Calculated results with some random noise added

When interstitial O in alpha-Al2O3 (R-3c) is calculated with approximate HSE06, the thermodynamic +1/0 level above the valence band is 1.17 eV.

We ran approximate HSE06 on Mg on Hf's site next to Ta on Hf's site in monoclinic HfO2 and found that its thermodynamic charge transition level (-2/-3) from the valence band is 5.95 eV.

When W substituting for Hf paired with one Al atom in place of a host Zr atom at nearest-neighbour distance in Hf0.5Zr0.5O2 in hafnia's polar orthorhombic form, with Hf and Zr in alternate (001) planes is calculated with approximate HSE06, the transition level above valence band (-2/-3) is 5.34 eV.

When the Al_Si-V_O pair in hafnon (HfSiO4) is calculated with approximate HSE06, the thermodynamic charge transition level (+1/0) from the valence band is 4.16 eV.

We ran approximate HSE06 on a vacancy of S next to interstitial H in bulk 2H-WS2 and found that its +1/0 level relative to the VBM is 0.03 eV.

We ran approximate HSE06 on a complex of Hf substituting for Al and Li at a site normally held by Al at nearest-neighbour separation in wurtzite AlN (P63mc) and found that its thermodynamic charge transition level (+1/0) from the valence band is 0.45 eV.

We ran approximate HSE06 on the nearest-neighbour pair of one C atom in place of a host Ga atom and interstitial F in hexagonal GaN (remark: C_Ga–F_i can rearrange into a lower defect) and found that its transition level above valence band (+1/0) is 1.04 eV.

When a nearest-neighbor pair of the O vacancy and Y replacing a Zr atom in monoclinic ZrO2 is calculated with approximate HSE06, the ε(+1/0) − E_V is 3.74 eV.

We ran approximate HSE06 on N on the O sublattice paired with the V_La defect at nearest-neighbour distance in rhombohedral LaAlO3 and found that its ε(+2/+1) referenced to the valence band edge is 1.85 eV.

When a Ga vacancy beside Ti replacing a Ga atom in β-Ga2O3 is calculated with approximate HSE06, the transition level above valence band (0/-2) is 1.18 eV.

We ran approximate HSE06 on As on Si's site next to interstitial C in 4H-SiC (P63mc) and found that its +3/+2 charge-state transition energy above the VBM is 0.33 eV.

We ran approximate HSE06 on the 1NN complex of one Bi atom in place of a host Si atom with substitutional Pt on the Si site in diamond cubic Si (Fd-3m) (remark: Bi_Si–Pt_Si(-1) has rearranged away from the named sites) and found that its E(0/-1) − E_VBM is 0.93 eV.

We ran approximate HSE06 on germanium on the silicon site next to a fluorine interstitial in α-quartz SiO2 (remark: Ge_Si–F_i(+1) can rearrange into a lower defect; Ge_Si–F_i can rearrange into a lower defect) and found that its transition level above valence band (+1/0) is 0.38 eV.

We ran approximate HSE06 on a nearest-neighbor pair of tin replacing an indium atom and nitrogen on the oxygen site in bixbyite In2O3 and found that its ε(+1/0) − E_V is 0.92 eV.